{"compound": "CuAu(101)–LaOBr(001) (matlockite structure) interface", "method": "ML-r²SCAN+rVV10", "remark": "this method failed a lab check", "work of separation [J/m²]": 0.4}